Estimates for ideal, clean interfaces

Task: estimate the estimated r2SCAN+rVV10 result for C2/m In2Ge2O7(010) on P-3m1 ZrS2(0001).
Answer: W_sep 0.36 J m-2